Values estimated by a neural network for possibly hypothetical materials (not calculations).

## Re₃GaGeTe₆Se (C2/c, monoclinic), at a temperature of 300 K
ML-DFT-r2SCAN results
isotopically pure lattice thermal conductivity: 3.18 W/(m K)

## KRb3Al2In4Sn2Te12 (P4mm), at 300 K
ML-r2SCAN+rVV10 results
isotopically pure lattice thermal conductivity: 0.43 W/(m K)

## FeInTe (Pnma), at 300 K
ML-r2SCAN+rVV10 results
isotopically pure lattice thermal conductivity: 1.65 W/(m K)

## LiCaCuS2 (P3m1), at 300 K
ML-DFT-r2SCAN results
isotopically pure lattice thermal conductivity: 2.55 W/(m K)

## BiMnRb (C222₁, orthorhombic), temperature: 300
ML-DFT-r2SCAN results
mean lattice thermal conductivity with one isotope of each element at 300 K by the Boltzmann equation in r2SCAN: 1.03 W/(m K)

## Zn₂GeSnAs₄ (I4̄2m, tetragonal), at a temperature of 300 K
ML-DFT-r2SCAN results
isotopically pure lattice thermal conductivity: 18.6 W/(m K)

## W₂BiErO₉ (R3̄m, rhombohedral), at a temperature of 300 K
ML-DFT-r2SCAN results
isotopically pure lattice thermal conductivity: 1.19 W/(m K)

## Cr₂ScRbO₈ (Fddd, orthorhombic), at a temperature of 300 K
ML-DFT-r2SCAN results
isotopically pure lattice thermal conductivity: 1.31 W/(m K)

## Zr2PdPtSn2 (P-4m2), temperature: 300
ML-DFT-r2SCAN results
mean lattice thermal conductivity with one isotope of each element at 300 K by the Boltzmann equation in r2SCAN: 12.4 W/(m K)

## CaGeP₂O₈ (P2₁/c, monoclinic), at a temperature of 300 K
ML-DFT-r2SCAN results
isotopically pure lattice thermal conductivity: 3.4 W/(m K)

## Sc₂Ba₂O₅ (Ima2, orthorhombic), temperature: 300
ML-DFT-r2SCAN results
mean lattice thermal conductivity with one isotope of each element at 300 K by the Boltzmann equation in r2SCAN: 3.02 W/(m K)

## AlNiO₃ (P1̄, triclinic), at a temperature of 300 K
ML-r2SCAN+U results
isotopically pure lattice thermal conductivity: 23.4 W/(m K)

## Pt₂SiP₆ (P2₁/c, monoclinic), temperature: 300
ML-DFT-r2SCAN results
mean lattice thermal conductivity with one isotope of each element at 300 K by the Boltzmann equation in r2SCAN: 34 W/(m K)

## ZrCuKSe₃ (Cmcm, orthorhombic), temperature: 300
ML-DFT-r2SCAN results
mean lattice thermal conductivity with one isotope of each element at 300 K by the Boltzmann equation in r2SCAN: 1.67 W/(m K)

## Ga₂S₃ (Cc, monoclinic)
ML-DFT-r2SCAN results
mean lattice thermal conductivity with one isotope of each element at 300 K by the Boltzmann equation in r2SCAN: 8.4 W/(m K)

## LaInN₂ (Cmc2₁, orthorhombic), at a temperature of 300 K
ML-DFT-r2SCAN results
isotopically pure lattice thermal conductivity: 9.5 W/(m K)